Estimates from a network trained on simulations for materials that may not exist (not simulated directly).

BaLi2O4Ti (I-42m), (100) face by ML-r²SCAN+rVV10 -> valence band maximum below the vacuum level 6.14 eV
Ga0.6Nb0.4O1.9–InAs interface by ML-r²SCAN with hybrid band edges (remark: a learned potential made the glass; this method failed a lab check) -> conduction band discontinuity ΔE_c (positive if higher in the insulator) 2.36 eV
K0.5Ag0.5TaO3/AgTaO3 on SrZrO3(001) by an ML model of a dielectric-dependent hybrid with spin–orbit coupling (remark: this method failed a lab check) -> valence band discontinuity ΔE_v (positive if higher in the first layer) -0.27 eV
Ag2Rh4S (P4/nmm), (001) face by ML-r2SCAN meta-GGA -> work function φ 4.80 eV
Pm-3m SrTiO3(110) on R3m GeTe(11-20) by ML-r²SCAN+rVV10 (remark: this method failed a lab check) -> work of separation per unit area 0.60 J m⁻²
pyrochlore La2Zr2O7(110)/orthorhombic K2Se3(100) interface by ML-r²SCAN+rVV10 with HSE06 band edges -> valence band discontinuity ΔE_v (positive if higher in the film) -1.59 eV
HoTe2Tl (R-3m) by ML-HSE06 hybrid DFT -> high-frequency dielectric constant 8.7
Fm-3m CaTe(100) on Pnnm RuAs2(001), fit 2 by ML-r²SCAN+rVV10 with HSE06 band edges -> valence band discontinuity ΔE_v (positive if higher in the film) -0.47 eV
S24Sb3Ta14 (P1) by ML-r2SCAN meta-GGA -> bulk modulus K 76 GPa
Pd2Ge on ZnS(001) by ML-r2SCAN meta-GGA -> interface energy E_int 1.34 J m⁻²
Bi(0001)/monolayer α-In2Se3 (octahedral In down) junction by ML-r²SCAN+rVV10 -> unrelaxed interfacial cleavage energy 0.35 J m⁻²
rhombohedral YOF(0001)/ferroelectric orthorhombic ZrO2(100) interface by ML-r²SCAN+rVV10 with HSE06 band edges -> valence band discontinuity ΔE_v (positive if higher in the film) 0.21 eV